Estimates, from a fitted model

# ML-estimated bulk modulus B [GPa]; ML-estimated atomic volume [Å³]; ML-estimated formation energy [eV/at.]
MoBa15O17 is 72, 21, -2.83
Zn0.85Be0.15Te is 53, 27, -0.58
AgBaF3 is 57, 17.3, -2.89
GdZn2Fe5O11 is 173, 11.1, -2.02
Zn12Ti is 88, 15.0, -0.12
Eu2S3 is 81, 22, -2.18
LaBiO3 is 74, 16.5, -2.50
TiOsH1.91Br0.03 [Cmmm] is 190, 9.0, -0.33
CuCrB is 193, 9.8, -0.16
NiSiO3 is 141, 10.1, -2.38
Pr0.7Ca0.3NiO3 is 172, 11.0, -2.33
Cd2Cs9H13 is 9.7, 27, -0.27
Cs3SbTe3 [P213] is 10.8, 48, -0.95
LaNO3 is 65, 13.8, -2.00
LaSe3 is 47.1, 26, -1.48
SrYbCrO4 is 140, 12.5, -3.16